Calculated results with some random noise added

Calculations on a substitutional P impurity at the Si site paired with a substitutional N impurity at the C site (PSi–NC) in 3C-SiC with approximate HSE06 yield a pairing energy (positive = bound) for neutral defects of -0.65 eV.

Calculations on interstitial F paired with a vacancy (F_i–V_Ge) in diamond-cubic Ge with approximate HSE06 yield a pairing energy (positive = bound) for (V_Ge–F_i)[0] formed from V_Ge[−] + F_i[+] of 1.56 eV.

With approximate HSE06, we obtain for Cd on Ga's site next to a vacancy of N in wurtzite GaN [P63mc] a pairing energy (positive = bound) for neutral defects of 4.51 eV.

Calculations on Mg at a substitutional site paired with B at a substitutional site (MgC–BC) in diamond (C) with approximate HSE06 yield a pairing energy (positive = bound) for neutral defects of 2.97 eV.

Calculations on a substitutional F impurity at the O site paired with a substitutional Al impurity at the Si site (FO–AlSi) in zircon-type HfSiO4 with approximate HSE06 (remark: Al_Si–F_O(-2) has rearranged away from the named sites; the host may rearrange around Al_Si–F_O(-2); the host may rearrange around F_O(-1)) yield a pairing energy (positive = bound) for (Al_Si–F_O)[2−] formed from Al_Si[−] + F_O[−] of -0.82 eV.

With approximate HSE06, we obtain for an O self-interstitial paired with a substitutional W impurity at the Hf site (O_i–W_Hf) in ordered Hf0.5Zr0.5O2 [Pc] (ordered alloy) a pairing energy (positive = bound) for (W_Hf–O_i)[−] formed from W_Hf[+] + O_i[2−] of 0.91 eV.

With approximate HSE06, we obtain for a substitutional Ti impurity at the Mo site paired with a substitutional N impurity at the S site (TiMo–NS) in 2H-MoS2 [P6_3/mmc] a pairing energy (positive = bound) for Fermi level at the conduction band minimum of -1.28 eV.

With approximate HSE06, we obtain for B on Ge's site next to interstitial F in zinc-blende SiGe [F-43m] (an ordered alloy) (remark: B_Ge–F_i(0) can rearrange into a lower defect; B_Ge–F_i can rearrange into a lower defect; F_i(+1) can rearrange into a lower defect; F_i can rearrange into a lower defect) a pairing energy (positive = bound) for (B_Ge–F_i)[0] formed from B_Ge[−] + F_i[+] of 0.34 eV.

Calculations on Mg on Hf's site next to Sr on Hf's site in HfO2 [Pca21] with approximate HSE06 yield a pairing energy (positive = bound) for (Mg_Hf–Sr_Hf)[4−] formed from Mg_Hf[2−] + Sr_Hf[2−] of -0.35 eV.

Calculations on a substitutional P impurity at the Te site paired with a substitutional Cl impurity at the Te site (PTe–ClTe) in zinc-blende ZnTe with approximate HSE06 (remark: the host may rearrange around Cl_Te–P_Te(-2); the host may rearrange around Cl_Te(-1)) yield a pairing energy (positive = bound) for Fermi level at the conduction band minimum of -0.36 eV.

Calculations on a substitutional Hf impurity at the Al site paired with a substitutional Ge impurity at the Al site (HfAl–GeAl) in wurtzite AlN [P6_3mc] with approximate HSE06 yield a pairing energy (positive = bound) for Fermi level in the middle of the gap of -0.6 eV.

With approximate HSE06, we obtain for interstitial H paired with a substitutional In impurity at the Zn site (H_i–In_Zn) in zinc-blende ZnSe [F-43m] a pairing energy (positive = bound) for (In_Zn–H_i)[0] formed from In_Zn[+] + H_i[−] of 0.6 eV.